Compound, Space group, Case, Functional, Remark, Result
MgBe6C2N2, "I4/mmm, #139", "Be-on-N antisite, under the most favorable growth conditions for the defect", ML-r²SCAN with HSE06 band edges, further charges may be stable, formation energy with Fermi level in mid gap 3.7 eV
AgPS, "Pnma, #62", N incorporated on the S sublattice, ML-DD-RSH-CAM, further charges may be stable, transition level above valence band (0/-1) 0.2 eV
ZnTi2SnN4, "I-42m, #121", -, ML-G0W0 with spin-orbit coupling, -, estimated band gap 1.2 eV
crystalline BiWC2 electrode on amorphous HfO2, -, -, ML-r2SCAN meta-GGA, a learned potential made the glass; this method failed a lab check, effective work function 4.4 eV
crystalline TaVN2 on amorphous HfO2 with 7 O/nm² between them, -, -, ML-r2SCAN meta-GGA, a learned potential made the glass; this method failed a lab check, effective work function 5.2 eV
GaAl3N4, Pm, N on Al's site, ML-r²SCAN with HSE06 band edges, further charges may be stable, transition level above valence band (0/-1) 2.6 eV
junction between GeSn (Sn content 9.375%) and AlAsP (P content 31.25%) (substrate: GaAs(001)), -, -, ML-HSE06 with spin–orbit coupling, this method failed a lab check, hole barrier from the first layer into the second 1.5 eV
RbSiBi(010) surface, "C2221, #20", -, ML-r2SCAN meta-GGA, -, ionization energy 3.2 eV
Ni2InSb, Fm-3m, (110) surface, ML-r2SCAN meta-GGA, -, adsorption energy of NH3 by r2SCAN -0.6 eV
diterbium trioxide (Tb2O3), "Ia-3, #206", "Cl incorporated on the O sublattice, under the most favorable growth conditions for the defect", ML-r²SCAN with HSE06 band edges, further charges may be stable, formation energy with Fermi level in mid gap 0.0 eV
NaDyS2, "R-3m, #166", -, ML-r2SCAN meta-GGA, -, static dielectric constant 13
Hf3TaGa2(101) surface, "Fmm2, #42", -, ML-r2SCAN meta-GGA, -, surface energy 2.2 J/m2
CsZnAmTe3, Cmcm, -, ML-r²SCAN+rVV10, -, formation energy -1.2 eV/atom
non-crystalline B0.82Si0.18OxNy (N/(N+O) = 0.07), -, -, ML-r²SCAN with HSE06's shift, a learned potential made the glass; this method failed a lab check, estimated Tauc gap 6.5 eV
TcCa on amorphous ZrO2 with 7 O/nm² between them, -, -, ML-r2SCAN meta-GGA, a learned potential made the glass, unrelaxed work of separation 3.2 J/m²
MgGa2/AlN(10-10) contact, -, -, ML-r2SCAN meta-GGA, -, interface energy 1.7 J/m²